## Ag (100) [Fm-3m]/Cu2HgSiTe4 (001) [I-42m], coincidence cell 2
ML-r2SCAN+rVV10 with HSE06 band edges results
remark: this method failed a lab check
φBn: 0.15 eV